Crystal, Theory, W_ad (unrelaxed) [J/m^2]
monolayer MoSe2 on a Pt(111) electrode, ML-r2SCAN+rVV10, 1.09
monolayer HfS2 on a Sn(101) electrode, ML-r2SCAN+rVV10, 0.39
monolayer α-In2Se3 (tetrahedral In down) on a Zn(10-10) electrode, ML-r2SCAN+rVV10, 0.31
monolayer SnSe on Au(110), ML-r2SCAN+rVV10, 1.10
monolayer Bi2Te3 on a Zn(0001) electrode, ML-r2SCAN+rVV10, 0.45
monolayer MoSe2 on a PdBi2 electrode, ML-r2SCAN+rVV10, 0.36
monolayer Bi2Te3 on an Ir(110) electrode, ML-r2SCAN+rVV10, 3.15
monolayer ZrNCl on a Sn(100) electrode, ML-r2SCAN+rVV10, 0.29
monolayer arsenene on Fe(100), ML-r2SCAN+rVV10, 2.80
monolayer arsenene on a Cu(111) electrode, ML-r2SCAN+rVV10, 1.22
monolayer SnS2 on a Pb(110) electrode, ML-r2SCAN+rVV10, 0.53
monolayer SnS2 on a Pt(100) electrode, ML-r2SCAN+rVV10, 2.75
monolayer GeSe on ZrSiSe, ML-r2SCAN+rVV10, 0.35
monolayer phosphorene on a Ru(10-10) electrode, ML-r2SCAN+rVV10, 5.21
monolayer SnSe on Co(10-10), ML-r2SCAN+rVV10, 2.59
monolayer Bi2Se3 on a Bi(0001) electrode, ML-r2SCAN+rVV10, 0.34